Please note that all values here are machine-learned estimates of the indicated method's results, not actual calculations or measurements. Some random noise has been added.

According to ML-estimated HSE, the binding energy (neutral defects, isolated defects minus complex) for the complex formed by a N substitutional on Ge and a B substitutional on Si in zincblende SiGe (an ordered alloy) equals about 0.9 eV.
If ML-estimated HSE is used for a pair made of a Sr dopant on a Ge site and a Ba dopant on a Si site in zincblende SiGe (modeled as an ordered alloy), the resulting Eb for neutral pair from neutral constituents (positive = bound) is 2.3 eV.
For ML MoTe2 with the Zn_Te substitutional defect sitting right next to one O atom in place of a host Mo atom, the pair binding energy (energy of the isolated neutral defects minus that of the neutral pair) expected from ML-estimated HSE is about 1.6 eV.
For reference, the ML-estimated HSE pair binding energy for neutral defects (positive if bound) for Se on O's site next to Si on Sn's site in rutile SnO2 (P42/mnm) is 0.9 eV.
We report the ML-estimated HSE complex binding energy for neutral pair from neutral constituents (positive if bound) for interstitial titanium next to interstitial manganese in elemental silicon-I as 1.4 eV.
In ML-estimated r2SCAN+rVV10, the relaxed work of separation (cost per unit area of detaching the film, with the impurity on the more favourable face) associated with Co(0001) on α-cristobalite-structured SiO2(101) with 2.4 H atoms per square nanometre trapped beneath the film (remark: this method failed a lab check: a work of adhesion's change between two substrates) is 0.34 J/m^2.
Note on a Ti interstitial neighboring a substitutional Pd atom in silicon-I: binding energy of the complex for neutral pair from neutral constituents (positive if bound) with ML-estimated HSE is about 1.6 eV.
